Estimated by a model fitted to DFT

According to ML-predicted r2SCAN+rVV10, tetragonal Pd4Se(001) on a cubic SrTl(110) substrate has a W_sep of 2.7 J/m². According to ML-predicted r2SCAN+rVV10, rock salt-type NaCl(110) with a CuAu(101) overlayer (remark: this method failed a lab check: a work of adhesion's change between two substrates) has a W_sep of 0.48 J/m². At the ML-predicted r2SCAN+rVV10 level, tetragonal InGaAs2(100) [zincblende (110)] on a cubic GaAs(110) substrate shows a W_sep of 1.64 J/m². According to ML-predicted r2SCAN+rVV10, C2/c Pd5B2(100) on Fm-3m Co2MnGe(110) has a W_sep of 3.27 J/m². According to ML-predicted r2SCAN+rVV10, CuAl2-type W2B(101) with a Ce(111) overlayer (remark: this method has passed no lab check, and failed one on pairs that react) has a W_sep of 4 J/m². According to ML-predicted r2SCAN+rVV10, Pmc21 InGaN2(110) [wurtzite (10-10)] on P21/m PbTi3O7(001) has a W_sep of 1.17 J/m². According to ML-predicted r2SCAN+rVV10, monoclinic Al2O3(100) on a tetragonal InGaSb2(001) [zincblende (100)] substrate has a W_sep of 0.36 J/m². At the ML-predicted r2SCAN+rVV10 level, Co2Si-type Ni2Si(100) with a Tl(0001) overlayer (remark: this method has passed no lab check, and failed one on pairs that react) shows a W_sep of 1.73 J/m².